Output of a DFT surrogate for possibly hypothetical materials (not calculations)

When 62MgO·29HfO$_2$·5TeO$_2$·4PbO glass is calculated with ML-r²SCAN (remark: a learned potential made the glass), the dielectric constant κ (static) is 15.

When a SnLu$_3$(10$\bar{1}$0) slab (space group P6$_3$/mmc, hexagonal) is calculated with ML-r²SCAN, the specific surface energy is 1.0 J/m².

We ran ML-r²SCAN+rVV10 on amorphous Si45La29Sr26 oxynitride with 17% N (remark: a learned potential made the glass) and found that its Young's modulus is 77 GPa.

We ran an ML model of the study of adsorption in HSE06+D4 (starting from r²SCAN's structures) on a ZnTi$_5$Sb$_2$(100) slab (space group I4/mcm, tetragonal) and found that its adsorption energy E$_{ads}$ of CO calculated using HSE06 with the D4 dispersion correction is -3.5 eV.

When Mn$_4$Ta$_2$La$_2$Li$_2$O$_{13}$ (space group P2/c, monoclinic) is calculated with ML-HSE, the estimated E$_{gap}$ is 3.7 eV.

When monolayer ZrSe2 on CoSi2(110) is calculated with ML-r²SCAN+rVV10, the unrelaxed work of separation W$_{sep}$ is 0.8 J/m².

We ran ML-PBEsol+U on Nb$_2$NiO$_6$ (space group P$\bar{1}$, triclinic) (remark: without LO-TO splitting) and found that its maximum zone-center phonon frequency (no LO-TO splitting) is 873 cm⁻¹.

When Mn$_2$PmGe$_2$ (space group I4/mmm, tetragonal) is calculated with ML-r²SCAN, the E$_{form}$ is -0.6 eV per atom.

We ran ML-r²SCAN+rVV10 on ML tin selenide supported on titanium nitride (100) and found that its unrelaxed work of separation W$_{sep}$ is 0.8 J/m².

When the (203) surface of In3GaO6 (space group Pnma) (from the bulk band edges) is calculated with ML-r²SCAN, the IP is 7.1 eV.

We ran ML-r²SCAN+rVV10 on Si$_{31}$B$_{47}$N$_3$H$_{19}$ glass (ρ = 1.835 g/cm³) (remark: a learned potential made the glass) and found that its formation energy relative to the pure elements is 0.1 eV per atom.

When Cs2CaUS4 (space group P2/m) is calculated with ML-r²SCAN+rVV10, the estimated E$_{gap}$ is 0.5 eV.